Estimated by a model fitted to DFT

Crystal  Space group  Case  Theory  Remark  Result
molybdenite (molybdenum disulfide)  P63/mmc  Al(Mo)–Ga(Mo)  estimated DFT-HSE06  shallow levels aren't counted  (3-/4-) thermodynamic transition level above the valence band edge 1.32 eV
magnesium oxide (MgO)  -  Re(Mg)–Sn(Mg)  surrogate DFT-HSE06  -  complex binding energy (Re(Mg)^{1+} + Sn(Mg)^{0} ⇌ (Re(Mg)-Sn(Mg))^{1+}, energy cost of separating the pair) 0.66 eV
gallium nitride (GaN)  -  H(i)–Li(i)  ML-DFT-HSE06  -  complex binding energy (Fermi level at the conduction band minimum, energy cost of separating the pair) 1.02 eV
monoclinic HfO2  P21/c  interstitial H next to interstitial Mn  estimated DFT-HSE06  -  complex binding energy (H(i)^{1+} + Mn(i)^{1+} ⇌ (H(i)-Mn(i))^{2+}, energy cost of separating the pair) 0.04 eV
monoclinic zirconia  P21/c  Ca(Zr)–O(i)  surrogate DFT-HSE06  shallow levels aren't counted  (2-/4-) thermodynamic transition level above the valence band edge 2.89 eV
aluminum nitride (AlN)  -  As(N)–V(Al)  ML-estimated DFT-HSE06  shallow levels aren't counted  (1-/2-) thermodynamic transition level above the valence band edge 3.56 eV
LiTaO3  R3c  vanadium migration by the interstitial mechanism, rhombohedral, charge +5  estimated DFT-HSE06  -  migration barrier 3.02 eV
hexagonal lanthanum oxide  P-3m1  Ta(La)–K(i)  ML-predicted DFT-HSE06  -  complex binding energy (Ta(La)^{2-} + K(i)^{1-} ⇌ (Ta(La)-K(i))^{3-}, energy cost of separating the pair) 0.63 eV
HfSiO4  I41/amd  La on Hf's site next to Re on Hf's site  surrogate DFT-HSE06  shallow levels aren't counted  (4-/5-) thermodynamic transition level above the valence band edge 7.23 eV
sapphire (alumina)  -  Be(Al)–S(O)  estimated DFT-HSE06  shallow levels aren't counted  (1+/0) thermodynamic transition level above the valence band edge 2.25 eV
cubic diamond (carbon)  -  Mg(C)–Cu(i)  surrogate DFT-HSE06  -  complex binding energy (Mg(C)^{1-} + Cu(i)^{1+} ⇌ (Mg(C)-Cu(i))^{0}, energy cost of separating the pair) 3.41 eV
indium phosphide (InP)  -  Y(In)–V(In)  surrogate DFT-HSE06  -  complex binding energy (Y(In)^{0} + V(In)^{1-} ⇌ (Y(In)-V(In))^{1-}, energy cost of separating the pair) 0.25 eV
4H-silicon carbide  -  Cr(C)–V(C)  surrogate DFT-HSE06  -  complex binding energy (Cr(C)^{0} + V(C)^{1+} ⇌ (Cr(C)-V(C))^{1+}, energy cost of separating the pair) 1.93 eV
BAs  F-43m  C migration by the interstitial mechanism, zinc-blende, charge +2  ML-DFT-r2SCAN  -  migration barrier 1.14 eV
β-gallium oxide  -  La(Ga)–Ga(i)  ML-DFT-HSE06  -  complex binding energy (La(Ga)^{0} + Ga(i)^{3+} ⇌ (La(Ga)-Ga(i))^{3+}, energy cost of separating the pair) 0.37 eV
sinoite (disilicon dinitride oxide)  -  Be(i)–Na(i)  ML-DFT-HSE06  shallow levels aren't counted  (1+/1-) thermodynamic transition level above the valence band edge 5.24 eV